# A fitted model's guesses for materials that may not exist (not first-principles results)

* rhombohedral Cs2Li2USeCl12 [R3]: ML-r2SCAN+U+rVV10 formation energy -1.73 eV/atom
* orthorhombic Sr2HgSb2 [Ibam]: ML-DFT (r2SCAN) formation energy -0.93 eV/atom